# Predictions of a model fitted to DFT for known or invented materials

[ML-r²SCAN] V6Mo3Ru (P21/m), (10-2) surface: surface energy = 3.1 J/m²
[ML-r2SCAN with HSE06 band edges] ScPt3 on GaN(10-10) (remark: this method failed a lab check): electron barrier = 1.0 eV
[ML-HSE] La2O3-SiO2-Al2O3 glass (33.8 mol% La2O3 and 10.1 mol% Al2O3, balance SiO2) (remark: a learned potential made the glass): predicted gap with tail states = 5.6 eV
[ML-r²SCAN] Ir8Y3Sr (R3m), (11-20) slab: work function = 4.0 eV
[ML-r2SCAN with HSE06's shift] As35Ge8Se57 glass (remark: a learned potential made the glass; this method failed a lab check): predicted Tauc gap = 1.6 eV
[ML-r2SCAN with HSE06's shift] amorphous Si72Au18Y10 oxynitride with 30% N (remark: a learned potential made the glass; this method failed a lab check): predicted Tauc gap = 4.2 eV
[an ML model of a dielectric-dependent hybrid + SOC] SrHf0.5Zr0.5O3/NaTaO3 heterojunction on a (001) PbSnO3 substrate (remark: this method failed a lab check): hole barrier from the first layer into the second = -0.5 eV
[ML-r2SCAN+U] WMnSrBaO6 (F-43m): bulk modulus = 138 GPa